{"formula": "monoclinic Sr₂Mg₃Nb₈Si₁₀", "sg": "C2/m", "xc": "ML-DFT (r2SCAN)", "shear modulus μ [GPa]": 79}
{"formula": "cubic Rb₂AgIrCl₆", "sg": "P4₃32", "xc": "ML-r2SCAN+rVV10", "shear modulus μ [GPa]": 10}
{"formula": "cubic Ru₃Ge", "sg": "Im3̄m", "xc": "ML-DFT (r2SCAN)", "shear modulus μ [GPa]": 131}
{"formula": "orthorhombic HfIn₂Pd₇RhAu", "sg": "Amm2", "xc": "ML-r2SCAN+rVV10", "shear modulus μ [GPa]": 60}
{"formula": "rhombohedral Nb₂V₃Si", "sg": "R3̄m", "xc": "ML-DFT (r2SCAN)", "shear modulus μ [GPa]": 79}
{"formula": "tetragonal NbPdGa", "sg": "I4mm", "xc": "ML-DFT (r2SCAN)", "shear modulus μ [GPa]": 73}
{"formula": "hexagonal Y₃Ni₂RuAl₃", "sg": "P6̄2m", "xc": "ML-DFT (r2SCAN)", "shear modulus μ [GPa]": 34}
{"formula": "triclinic Rb₄Sr₄Br₉F₃", "sg": "P1", "xc": "ML-DFT (r2SCAN)", "shear modulus μ [GPa]": 8}
{"formula": "orthorhombic Ba₅In₆O₁₄", "sg": "Cmc2₁", "xc": "ML-DFT (r2SCAN)", "shear modulus μ [GPa]": 30}
{"formula": "triclinic NaEr₁₃Hf₄Sn₂S₃₂", "sg": "P1̄", "xc": "ML-r2SCAN+rVV10", "shear modulus μ [GPa]": 28}
{"formula": "Y4CoSb3", "sg": "P4/mmm", "xc": "ML-DFT (r2SCAN)", "shear modulus μ [GPa]": 40}
{"formula": "triclinic BiGaS₃", "sg": "P1", "xc": "ML-DFT (r2SCAN)", "shear modulus μ [GPa]": 13}
{"formula": "orthorhombic Sc₂SeI₂", "sg": "Pbam", "xc": "ML-r2SCAN+D4", "shear modulus μ [GPa]": 15}
{"formula": "orthorhombic Ba₂CuH₄Cl", "sg": "Ama2", "xc": "ML-DFT (r2SCAN)", "shear modulus μ [GPa]": 19}
{"formula": "monoclinic Ca₂TiSe₄", "sg": "P2/c", "xc": "ML-DFT (r2SCAN)", "shear modulus μ [GPa]": 23}
{"formula": "rhombohedral In₇Te₂P₇", "sg": "R3m", "xc": "ML-r2SCAN+rVV10", "shear modulus μ [GPa]": 27}
{"formula": "Ga5Sb3S3", "sg": "Pmm2", "xc": "ML-r2SCAN+rVV10", "shear modulus μ [GPa]": 24}
{"formula": "hexagonal U₂Al", "sg": "P6/mmm", "xc": "ML-DFT (r2SCAN)", "shear modulus μ [GPa]": 59}
{"formula": "monoclinic K₂Cr₃Hf₄Si₃O₂₄", "sg": "P2₁", "xc": "ML-DFT (r2SCAN)", "shear modulus μ [GPa]": 31}
{"formula": "tetragonal MnIr₂O₄", "sg": "P4₂/mbc", "xc": "ML-r2SCAN+U", "shear modulus μ [GPa]": 49}
{"formula": "orthorhombic MgZn₃TeSe₃", "sg": "Cmc2₁", "xc": "ML-r2SCAN+rVV10", "shear modulus μ [GPa]": 23}
{"formula": "Sm8Sb3O8", "sg": "C2/m", "xc": "ML-DFT (r2SCAN)", "shear modulus μ [GPa]": 44}
{"formula": "NdIr3Si2", "sg": "Imma", "xc": "ML-DFT (r2SCAN)", "shear modulus μ [GPa]": 116}
{"formula": "triclinic Bi₈Sb₇PO₃₂", "sg": "P1̄", "xc": "ML-DFT (r2SCAN)", "shear modulus μ [GPa]": 68}